Output of a DFT surrogate for real and hypothetical materials:

ML-r²SCAN run on monoclinic Ac3SbTe6 (C2/m, #12) finished: high-frequency dielectric constant ε_∞ = 8.9
ML-r²SCAN run on Ge2Si (P-1) finished: high-frequency dielectric constant ε_∞ = 14.6
ML-HSE06 run on tetragonal MnRh2F8 (P4/nmm, #129) finished: high-frequency dielectric constant ε_∞ = 2.99
ML-r2SCAN+U and HSE06 run on AgVP2O7 (P21/c) finished: high-frequency dielectric constant ε_∞ = 3.19
ML-HSE06 run on Mg3BeTe4 (R3c) finished: high-frequency dielectric constant ε_∞ = 5.38
ML-HSE06 run on HfP2Se6 (R3) finished: high-frequency dielectric constant ε_∞ = 6.72
ML-HSE06 run on triclinic Ca2La2CuTi3O12 (P1, #1) finished: high-frequency dielectric constant ε_∞ = 4.88
ML-r²SCAN run on orthorhombic PtGeSb (Pbca, #61) finished: high-frequency dielectric constant ε_∞ = 29.3
ML-r²SCAN run on triclinic Cu6As4S9 (P1, #1) finished: optical dielectric constant calculated with r2SCAN = 12.9
ML-HSE06 run on monoclinic Al5Ag5Hg5Se9S6 (Cm, #8) finished: high-frequency dielectric constant ε_∞ = 6.53
ML-r2SCAN and r2SCAN+rVV10 run on monoclinic C4H10N4Si (P21, #4) finished: high-frequency dielectric constant ε_∞ = 2.52
ML-r²SCAN run on monoclinic Ga4SeTe5 (C2, #5) finished: optical dielectric constant calculated with r2SCAN = 8.9
ML-r2SCAN and r2SCAN+rVV10 run on monoclinic Cs3Rb3Ac4Au2S8 (P21/m, #11) finished: high-frequency dielectric constant ε_∞ = 4.72
ML-HSE06 run on BaCaMoF6 (P1) finished: high-frequency dielectric constant ε_∞ = 2.35
ML-r²SCAN run on monoclinic MgAl2Se4 (P21, #4) finished: optical dielectric constant calculated with r2SCAN = 4.85
ML-r²SCAN run on monoclinic Na2CePuS4 (C2/c, #15) finished: optical dielectric constant calculated with r2SCAN = 5.32
ML-HSE06 run on tetragonal Cu2ZnHfTe4 (I-4, #82) finished: high-frequency dielectric constant ε_∞ = 8.6
ML-HSE06 run on monoclinic Cu(BF4)F (C2/c, #15) finished: high-frequency dielectric constant ε_∞ = 1.98
ML-HSE06 run on Ba6Y3Ta3Ge10O30 (Cm) finished: high-frequency dielectric constant ε_∞ = 4.28
ML-r²SCAN run on ZnSiAsP (Cc) finished: high-frequency dielectric constant ε_∞ = 10.1
ML-HSE06 run on SnZr3O4F6 (Fm-3m) finished: high-frequency dielectric constant ε_∞ = 3.99
ML-r2SCAN and r2SCAN+rVV10 run on rhombohedral Ca6N2S3 (R-3c, #167) finished: high-frequency dielectric constant ε_∞ = 5.02
ML-r²SCAN run on tetragonal AgZn2GaTe4 (I-42m, #121) finished: high-frequency dielectric constant ε_∞ = 8.7
ML-HSE06, on the structure from r2SCAN+U run on triclinic MgMnO3 (P-1, #2) finished: high-frequency dielectric constant ε_∞ = 4.86
ML-r²SCAN run on AgZn2InS4 (I-4) finished: optical dielectric constant calculated with r2SCAN = 5.99
ML-HSE06 run on monoclinic silver tantalate (C2/c, #15) finished: high-frequency dielectric constant ε_∞ = 4.38
ML-HSE06 run on orthorhombic HfZr6SnO16 (Imm2, #44) finished: high-frequency dielectric constant ε_∞ = 4.52
ML-r²SCAN run on Na23In(CN2)12 (Cm) finished: optical dielectric constant calculated with r2SCAN = 2.75
ML-r²SCAN run on rhombohedral disodium molybdate (R-3, #148) finished: optical dielectric constant calculated with r2SCAN = 2.52
ML-r2SCAN+U and HSE06 run on Ba2GdPuO6 (P1) finished: high-frequency dielectric constant ε_∞ = 4.15
ML-HSE06 run on AgGaGeSe4 (I-4) finished: high-frequency dielectric constant ε_∞ = 6.95
ML-r²SCAN run on CdAl3SiP5 (P21) finished: high-frequency dielectric constant ε_∞ = 8.2